Estimates for ideal, clean interfaces

According to surrogate r2SCAN+rVV10, Pm-3m KTaO3(100) on P4mm PbTiO3(100) has a work of separation per unit area of 1.19 J/m².
At the surrogate r2SCAN+rVV10 level, Al(111) on TiB(101) (FeB structure) (remark: this method has passed no lab check, and failed one on pairs that react) shows an interface separation energy of 3.02 J/m².
According to surrogate r2SCAN+rVV10, La(001)/Ta-terminated Ta₂N(0001) (ε-Fe2N type) (remark: this method has passed no lab check, and failed one on pairs that react) has an interface separation energy of 2.96 J/m².
According to surrogate r2SCAN+rVV10, Ag(111)/NiSi₂(110) (fluorite type) (remark: this method has passed no lab check, and failed one on pairs that react) has an interface separation energy of 2.07 J/m².
According to surrogate r2SCAN+rVV10, cubic VH₂(110) grown on orthorhombic LaYO₃(100) (remark: this method failed a lab check: work of separation) has a work of separation per unit area of 1.82 J/m².
According to surrogate r2SCAN+rVV10, α-Al(100) grown on hexagonal MnSb(101̄1) has a work of separation per unit area of 1.95 J/m².
At the surrogate r2SCAN+rVV10 level, RuAl(110) on VSi-ended V3Si(001) (A15 structure) (remark: this method has passed no lab check, and failed one on pairs that react) shows an interface separation energy of 4.63 J/m².
At the surrogate r2SCAN+rVV10 level, cubic ZrRu(110) grown on tetragonal PdS(101) (remark: this method failed a lab check: work of separation) shows a work of separation per unit area of 3.11 J/m².